Machine-learning estimates, not calculations

At the estimated r²SCAN+rVV10 level, I4/mmm In(001) on Cmcm CaTi2O4(010) shows a work of interfacial separation of 1.38 J m⁻².
According to estimated r²SCAN+rVV10, R-3m SrSn2As2(0001) deposited on C2/m In2Ge2O7(010) (remark: this method failed a lab check: work of separation) has a work of interfacial separation of 0.87 J m⁻².